Rough figures, taken from calculations and perturbed at random

baddeleyite-type HfO2, Mg on Hf's site next to interstitial Cu
functional: approximate HSE06
transition level above valence band (-1/-3): 5.62 eV